| crystal | functional | remark | interfacial work of separation [J/m^2] |
|---|---|---|---|
| MgCl2 (0001)/TiH2 (101) interface | ML-r²SCAN+rVV10 | this method failed a lab check | 0.28 |
| BaI2 (100)/Cu3VS4 (100) interface | ML-r²SCAN+rVV10 | this method failed a lab check | 0.51 |